Estimated by a model fitted to DFT

When beryllium replacing a zirconium atom next to a Be_Zr substitution in ZrSiO4 (I41/amd) is calculated with ML-predicted HSE06 (remark: shallow levels aren't counted), the -2/-4 level, VBM-referenced is 2.3 eV. When a single Li atom replacing Zn and a single As atom replacing Zn side by side in wurtzite ZnO (P63mc) is calculated with ML-HSE06, the binding energy associated with As_Zn(+2) + Li_Zn(-1) → As_Zn–Li_Zn(+1) is 1.07 eV. We ran estimated HSE06 on Na on Y's site next to a vacancy of O in bixbyite Y2O3 (remark: shallow levels aren't counted) and found that its -1/-2 thermodynamic level (from VBM) is 5.04 eV. When Br on interstitial sites with charge +3 in polar orthorhombic HfO2 is calculated with ML-HSE06, the migration barrier is 1.78 eV.